Neither calculated nor measured, every value below is a machine-learned model's estimate of what the named method would find. Some random noise has been added.

ML-estimated r²SCAN predicts the interfacial work of separation for an overlayer of palladium (111) on S-terminated Ti₂SC (0001) with 1.6 atoms/nm² of Mg at the buried interface (remark: not checked against measurements) to be about 1.2 J/m².
Within ML-estimated r²SCAN, the segregation energy (energy change on moving the dopant from inside the semiconductor to its most stable interface site) for a single O interstitial in the interfacial region of indium/SiGe (001) (remark: an idealized interface) comes to -0.4 eV.
Based on ML-estimated HSE, the binding energy (positive if they attract) (between neutral defects) for a nearest-neighbor Ba_Ge–F_Ge pair in zinc-blende Si0.5Ge0.5 (F-43m, an ordered alloy) is estimated at about 2.8 eV.
Estimated neutral-interstitial binding energy for a single Al interstitial trapped by a vacancy whose nearest neighbours include one Al in diamond-cubic Ge (Fd-3m) (ML-estimated HSE): 4.5 eV.
Property: complex binding energy for neutral pair from neutral constituents (positive means attraction); system: a Sr_Hf-Sb_O pair in HfZrO₄ (Pc, ordered alloy); ML-estimated HSE value: 3.02 eV.
Going by ML-estimated HSE, the binding energy (positive if they attract) (between neutral defects) for the Mo-W pair (Mo_{i}–W_{Si}) in HfSiO4 (I4_1/amd, No. 141) should be 5.24 eV.
